These calculated values have been blurred a little, so none is exact.

Within approximate r²SCAN (VASP, relaxed, spin orbit: False), the ΦBn shift for the In impurity with 3 germanium and 4 silicon neighbors in a cavity of the amorphous Ti0.50(Si,Ge)0.50 overlayer contacting the Si0.5Ge0.5 substrate (site 2 of sample 15) comes to -0.2 eV.
Based on approximate r²SCAN, the barrier to long-range migration in three dimensions for the S–vacancy pair moving on the Se sublattice in zinc-blende ZnSe (F-43m, neutral) is estimated at about 2.94 eV.
Result for Cu_i at the AlAs/GaAs(001) heterointerface (2D concentration of 1.56×10¹⁴ atoms per cm²), approximate r²SCAN level, energy of an interstitial in bulk AlAs relative to the main interface site: 0.1 eV.
Note that the approximate r²SCAN metastable transition level ε(0/-) measured from the VBM for C on O's site next to Zr on Ga's site in beta-Ga2O3 (C2/m) is about 2.16 eV.
The approximate r²SCAN value of the intergranular segregation free energy for Pd with La in solid solution (800 K) is about -0.83 eV.
[approximate r²SCAN+rVV10 with HSE06 band edges] The valence band lineup (Sm2O2S measured from SrZnO2) for P-3m1 Sm2O2S(0001) on Pnma SrZnO2(001) (remark: 4f levels left out) is 0.38 eV.
Note that the approximate r²SCAN+rVV10 ideal work of separation (W_sep) for the interface between Cd(0001) and anti-CdI2-structured Ta2C(01−11) is about 2.18 J/m^2.
Within the approximate HSE06 approximation, the barrier to long-range migration in three dimensions for Mg migration by the interstitial mechanism in Y3Al5O12 (Ia-3d, garnet, charge +2) takes the value 1.26 eV.
Our approximate r²SCAN with hybrid band edges estimate of the valence-edge offset (barrier for holes from Si into B1O1.29N0.14) for a film of a-BO1.29N0.14 on Si (remark: a learned potential made the glass; this method failed its lab check) is about 4.66 eV.
As for the Y–Y complex (YZr–YZr) in zircon-type ZrSiO4, the Eb (energy released on pairing) for Fermi level in the middle of the gap with approximate HSE06 comes out at about -0.5 eV.
